Rough figures, taken from calculations and perturbed at random

Formula, Symmetry, Case, Method, Remark, Result
corundum (Al2O3), -, La on the Al site neighboring C on the Al site, approximate HSE06, C_Al–La_Al(-4) has rearranged away from the named sites; the host may rearrange around C_Al–La_Al(-4); C_Al–La_Al(-4) may not be converged; the host may rearrange around C_Al(-3), binding energy of the complex for C_Al[-3] + La_Al[0] + e⁻ ⇌ (C_Al-La_Al)[-4] (energy released on pairing) 2.5 eV
monoclinic HfO2, "P21/c, No. 14", Ta on the Hf site neighboring S on the O site, approximate HSE06, the host may rearrange around S_O–Ta_Hf(+7); S_O–Ta_Hf(+7) may not be converged; S_O(+8) may not be converged; a level of S_O–Ta_Hf may be missing, binding energy of the complex for Fermi level at the host's own trapped hole's level (energy released on pairing) -1.98 eV
wurtzite AlN, -, N vacancy neighboring Sc on the Al site, approximate HSE06, -, binding energy of the complex for Sc_Al[0] + V_N[0] ⇌ (Sc_Al-V_N)[0] (energy released on pairing) 1.07 eV
CuAu-I ordered InGaAs2, "P-4m2, No. 115", "C on the As site neighboring Be on the Ga site, ordered alloy", approximate HSE06, -, binding energy of the complex for Be_Ga[-1] + C_As[-1] ⇌ (Be_Ga-C_As)[-2] (energy released on pairing) -0.42 eV
diamond cubic Si, "Fd-3m, No. 227", substitutional Se neighboring substitutional Se, approximate HSE06, -, binding energy of the complex for Se_Si[0] + Se_Si[0] ⇌ (Se_Si-Se_Si)[0] (energy released on pairing) 1.84 eV
low quartz (SiO2), -, native O interstitial neighboring C on the Si site, approximate HSE06, the host may rearrange around C_Si–O_i(+2), binding energy of the complex for C_Si[+1] + O_i[+1] ⇌ (C_Si-O_i)[+2] (energy released on pairing) 1.11 eV
beta-Ga2O3, "C2/m, No. 12", Ti on the Ga site neighboring Hf on the Ga site, approximate HSE06, -, binding energy of the complex for Hf_Ga[+1] + Ti_Ga[0] ⇌ (Hf_Ga-Ti_Ga)[+1] (energy released on pairing) 0.5 eV
rhombohedral perovskite LaAlO3, -, Si on the Al site neighboring Si on the Al site, approximate HSE06, -, binding energy of the complex for Si_Al[+1] + Si_Al[+1] ⇌ (Si_Al-Si_Al)[+2] (energy released on pairing) -0.12 eV
Ge-I, -, substitutional C neighboring substitutional As, approximate HSE06, -, binding energy of the complex for neutral pair from neutral constituents (energy released on pairing) -0.14 eV
GaSb-I, -, Ga vacancy neighboring Si on the Sb site, approximate HSE06, Si_Sb–v_Ga can rearrange into a lower defect, binding energy of the complex for Si_Sb[-1] + V_Ga[-1] + h⁺ ⇌ (Si_Sb-V_Ga)[-1] (energy released on pairing) -0.61 eV
monoclinic HfZrO4, "Pc, No. 7", "Si on the Hf site neighboring N on the O site, ordered alloy", approximate HSE06, -, binding energy of the complex for N_O[-1] + Si_Hf[0] ⇌ (N_O-Si_Hf)[-1] (energy released on pairing) 0.59 eV
sphalerite ZnSe, -, N on the Se site neighboring Li on the Zn site, approximate HSE06, the host may rearrange around Li_Zn–N_Se(+1), binding energy of the complex for Li_Zn[-1] + N_Se[-1] + 3 h⁺ ⇌ (Li_Zn-N_Se)[+1] (energy released on pairing) 0.72 eV
baddeleyite (ZrO2), -, Y on the Zr site neighboring Sr on the Zr site, approximate HSE06, the host may rearrange around Sr_Zr–Y_Zr(-1); the host may rearrange around Sr_Zr(0), binding energy of the complex for Sr_Zr[0] + Y_Zr[-1] ⇌ (Sr_Zr-Y_Zr)[-1] (energy released on pairing) 0.39 eV
zinc-blende SiGe, F-43m, "C on Si's site next to interstitial O, an ordered alloy", approximate HSE06, C_Si–O_i(0) can rearrange into a lower defect; C_Si(0) can rearrange into a lower defect, binding energy of the complex for neutral pair from neutral constituents (energy released on pairing) 0.84 eV
2H-MoS2, -, Ta on the Mo site neighboring P on the S site, approximate HSE06, -, binding energy of the complex for P_S[-1] + Ta_Mo[-1] + 2 h⁺ ⇌ (P_S-Ta_Mo)[0] (energy released on pairing) 0.15 eV
HfSiO4, I41/amd, Y on Hf's site next to Y on Hf's site, approximate HSE06, -, binding energy of the complex for neutral pair from neutral constituents (energy released on pairing) 0.62 eV